Surrogate-model predictions for materials that may not exist (not first-principles results).

## RbCuThSe3 in Cmcm, orthorhombic
ML-r2SCAN+rVV10 results
valence-band hole effective mass: 1.47 m_e

## CdAsP in P6mm, hexagonal, carriers: holes
ML-HSE06 with spin-orbit coupling where it matters, averaged at 300 K, over all directions results
average hole effective mass (HSE06): 0.45 m_e

## LiSmSe2 in I4_1/amd, tetragonal
ML-HSE06 with spin-orbit coupling where it matters, averaged at 300 K, over all directions results
average hole effective mass (HSE06): 0.69 m_e

## Mn3Ga6I12Br4Cl8 in C2/m, monoclinic
ML-r2SCAN+U+rVV10 results
valence-band hole effective mass: 5.4 m_e

## K2MnGaS5 in P-1
ML-r2SCAN+rVV10 results
valence-band hole effective mass: 2.98 m_e

## CaHoMg8AgO12 in P-1, triclinic
ML-DFT-r2SCAN results
valence-band hole effective mass: 3.5 m_e

## (NH4)2PO3F·H2O in P21/c
ML-r2SCAN+rVV10 results
valence-band hole effective mass: 21.7 m_e

## Ba2(BrO3)(OH)3 in P-62m, hexagonal
ML-DFT-r2SCAN results
valence-band hole effective mass: 3.4 m_e

## C5H3BrAgN2O2 in Pbcm, orthorhombic
ML-r2SCAN+rVV10 results
valence-band hole effective mass: 3.11 m_e

## AlBO3 in Cc
ML-DFT-r2SCAN results
valence-band hole effective mass: 4.6 m_e

## chalcocyanite (copper sulfate), carriers: both
ML-HSE06 with spin-orbit coupling where it matters, averaged at 300 K, over all directions results
average hole effective mass (HSE06): 4.2 m_e

## HfZrTa2Sb2O12 in P42nm
ML-DFT-r2SCAN results
valence-band hole effective mass: 1.57 m_e

## Ac2TeS2 in P-3m1
ML-r2SCAN+rVV10 results
valence-band hole effective mass: 0.86 m_e

## Mn2Nb3WO12 in R-3m, rhombohedral
ML-r2SCAN+U results
valence-band hole effective mass: 5.0 m_e

## KHoTe4 in Cc, monoclinic
ML-r2SCAN+rVV10 results
valence-band hole effective mass: 0.44 m_e

## Am3GeC2O9F3 in P-62m, hexagonal
ML-DFT-r2SCAN results
valence-band hole effective mass: 27.1 m_e

## C3H8N4O2S in P2_1/c, monoclinic
ML-DFT-r2SCAN results
valence-band hole effective mass: 7.9 m_e

## La5Re2S12 in C2/m, monoclinic
ML-DFT-r2SCAN results
valence-band hole effective mass: 3.5 m_e

## Cs2PdMoO4 in Amm2
ML-DFT-r2SCAN results
valence-band hole effective mass: 3.18 m_e

## C5H12Cl2N4OZn in P-1, triclinic
ML-r2SCAN+rVV10 results
valence-band hole effective mass: 9.0 m_e

## Eu2Ge16H20AuN6O18 in Cc
ML-r2SCAN+rVV10 results
valence-band hole effective mass: 35 m_e

## C7H4CdN4O3 in P2_1/c, monoclinic
ML-r2SCAN+rVV10 results
valence-band hole effective mass: 7.1 m_e

## Li2AgP2O7 in C2/c
ML-DFT-r2SCAN results
valence-band hole effective mass: 9.0 m_e

## CoOs(SeH3)6(SCSe)6 in P-1, triclinic
ML-r2SCAN+rVV10 results
valence-band hole effective mass: 6.7 m_e

## CuAsO3Br·2H2O in P2_1/c, monoclinic
ML-r2SCAN+rVV10 results
valence-band hole effective mass: 7.5 m_e

## Rb3Bi2ScS6 in C2/m
ML-r2SCAN+rVV10 results
valence-band hole effective mass: 0.97 m_e

## SrZnBeO3 in Cc, monoclinic
ML-DFT-r2SCAN results
valence-band hole effective mass: 2.52 m_e

## CrSnF7 in P4/mbm, tetragonal
ML-r2SCAN+U results
valence-band hole effective mass: 18.9 m_e

## CdCr2SnSe6 in R3, rhombohedral
ML-DFT-r2SCAN results
valence-band hole effective mass: 1.12 m_e

## SrBe3TeSe4O3 in P-62c
ML-DFT-r2SCAN results
valence-band hole effective mass: 0.69 m_e

## LiPtCdF6 in P-31c, trigonal
ML-DFT-r2SCAN results
valence-band hole effective mass: 11.6 m_e

## C14H15N3OSe2 in P-1, triclinic
ML-r2SCAN+rVV10 results
valence-band hole effective mass: 6.6 m_e